Estimated by a model fitted to DFT

{"compound": "hcp lutetium(0001)/zinc-blende aluminum antimonide (110) stack", "method": "estimated r2SCAN+rVV10", "remark": "this method failed a lab check: work of separation", "W_sep [J m-2]": 2.1}
{"compound": "Re(0001) on BaO-ended BaZrO3(001) (cubic perovskite structure)", "method": "estimated r2SCAN+rVV10", "remark": "this method failed a lab check: a work of adhesion's change between two substrates", "W_sep [J m-2]": 0.82}
{"compound": "cubic tantalum nitride (100)/hexagonal terbium(10-11) stack", "method": "estimated r2SCAN+rVV10", "W_sep [J m-2]": 2.76}
{"compound": "γ′-Cu3Al(100)/tetragonal Mn2Au(001) stack", "method": "estimated r2SCAN+rVV10", "W_sep [J m-2]": 2.68}
{"compound": "F-43m BN(110) on P2/c ScNbO4(110)", "method": "estimated r2SCAN+rVV10", "W_sep [J m-2]": 1.92}
{"compound": "orthorhombic platinum monogermanide (001)/monoclinic alumina(100) stack", "method": "estimated r2SCAN+rVV10", "remark": "this method failed a lab check: work of separation", "W_sep [J m-2]": 0.4}
{"compound": "B2 PrMg(110)/C40 tantalum digermanide (10-10) stack", "method": "estimated r2SCAN+rVV10", "W_sep [J m-2]": 2.65}
{"compound": "P-3m1 TiTe2(0001) on I41/a CaWO4(112)", "method": "estimated r2SCAN+rVV10", "remark": "this method failed a lab check: work of separation", "W_sep [J m-2]": 0.25}
{"compound": "hexagonal chromium aluminum carbide (0001)/bcc lithium(111) stack", "method": "estimated r2SCAN+rVV10", "W_sep [J m-2]": 2.36}
{"compound": "hexagonal terbium(0001)/cubic V3Sb(111) stack", "method": "estimated r2SCAN+rVV10", "W_sep [J m-2]": 3.37}
{"compound": "Im-3m Na(100) on P63/mmc Dy(0001)", "method": "estimated r2SCAN+rVV10", "W_sep [J m-2]": 0.86}
{"compound": "orthorhombic Ti3B4(001)/rhombohedral strontium cyanamide (11-20) stack", "method": "estimated r2SCAN+rVV10", "remark": "this method failed a lab check: work of separation", "W_sep [J m-2]": 1.22}
{"compound": "Pm-3n Nb3Pt(110) on I-4 Cu2ZnSnS4(100)", "method": "estimated r2SCAN+rVV10", "remark": "this method failed a lab check: work of separation", "W_sep [J m-2]": 3.07}
{"compound": "monoclinic molybdenum dioxide (100)/orthorhombic RbO(011) stack", "method": "estimated r2SCAN+rVV10", "remark": "this method failed a lab check: work of separation", "W_sep [J m-2]": 0.45}
{"compound": "cubic chromium nitride (100)/tetragonal tin(IV) fluoride (001) stack", "method": "estimated r2SCAN+rVV10", "W_sep [J m-2]": 1.22}
{"compound": "cubic TmAu(110)/cubic nickel monoaluminide (110) stack", "method": "estimated r2SCAN+rVV10", "W_sep [J m-2]": 2.74}
{"compound": "bcc tantalum(110)/orthorhombic ruthenium diarsenide (010) stack", "method": "estimated r2SCAN+rVV10", "remark": "this method failed a lab check: work of separation", "W_sep [J m-2]": 3.92}
{"compound": "cubic vanadium nitride (100)/marcasite-type copper diselenide (101) stack", "method": "estimated r2SCAN+rVV10", "W_sep [J m-2]": 1.22}
{"compound": "cubic lanthanum tristannide (110)/orthorhombic Ta5B6(010) stack", "method": "estimated r2SCAN+rVV10", "W_sep [J m-2]": 2.5}
{"compound": "Fm-3m TbAs(100) on Fm-3m Rb2Se(110)", "method": "estimated r2SCAN+rVV10", "remark": "this method failed a lab check: work of separation", "W_sep [J m-2]": 0.56}
{"compound": "tetragonal manganese aluminum (201)/cubic cobalt disilicide (110) stack", "method": "estimated r2SCAN+rVV10", "W_sep [J m-2]": 3.65}
{"compound": "hexagonal beryllium(10-10)/half-Heusler NdPdBi(110) stack", "method": "estimated r2SCAN+rVV10", "remark": "this method failed a lab check: work of separation", "W_sep [J m-2]": 2.03}
{"compound": "hexagonal samarium(0001)/cubic FeNi3(110) stack", "method": "estimated r2SCAN+rVV10", "W_sep [J m-2]": 3.71}
{"compound": "Pnma NiSi(001) on Fm-3m ErAs(100)", "method": "estimated r2SCAN+rVV10", "W_sep [J m-2]": 1.71}
{"compound": "gold(001) bonded to δ-MoN-structured molybdenum mononitride (10−11)", "method": "estimated r2SCAN+rVV10", "remark": "this method has passed no lab check, and failed one on pairs that react", "W_sep [J m-2]": 2.55}
{"compound": "monoclinic niobium triselenide (10-1)/cubic hafnium oxide (110) stack", "method": "estimated r2SCAN+rVV10", "remark": "this method failed a lab check: work of separation", "W_sep [J m-2]": 0.43}
{"compound": "P6/mmm VB2(10-11) on I4/mmm ZrAl3(001)", "method": "estimated r2SCAN+rVV10", "W_sep [J m-2]": 3.25}
{"compound": "scandium(0001) bonded to FeSi-structured cobalt monosilicide (110)", "method": "estimated r2SCAN+rVV10", "remark": "this method has passed no lab check, and failed one on pairs that react", "W_sep [J m-2]": 3.63}
{"compound": "Fm-3m Cu(111) on Fmmm Cs2P3(111)", "method": "estimated r2SCAN+rVV10", "remark": "this method failed a lab check: work of separation", "W_sep [J m-2]": 0.72}
{"compound": "cubic ScPt3(111)/cubic LaRh2(111) stack", "method": "estimated r2SCAN+rVV10", "W_sep [J m-2]": 3.61}
{"compound": "zinc-blende aluminum antimonide (110)/cubic potassium chloride (100) stack", "method": "estimated r2SCAN+rVV10", "W_sep [J m-2]": 0.19}
{"compound": "tetragonal iron palladium (101)/orthorhombic YGe(010) stack", "method": "estimated r2SCAN+rVV10", "W_sep [J m-2]": 2.77}